Estimates, from a fitted model

Columns: ML-estimated lattice part of the thermal conductivity [W/(m K)]; ML-estimated volume per atom [Å³]; ML-estimated formation enthalpy [eV/atom]; ML-estimated shear modulus [GPa]
Li0.98Na0.02I | 1.2 27.3 -1.41 12
OsCoBi6 | 1.2 26.3 0.09 20
NdGaP2 | 4.7 21.2 -1.06 45
Ga4Au2Ho5 | 3.4 22.4 -0.79 43
AgZnInSe3 | 1.2 25.7 -0.59 18
InLiSr3As | 1.2 32.2 -0.69 17
Cu0.01Bi2S2.7Te0.3 | 0.74 26.5 -0.30 19
Ce0.94Fe4Sb11.68Al0.4 | 1.5 22.1 -0.24 58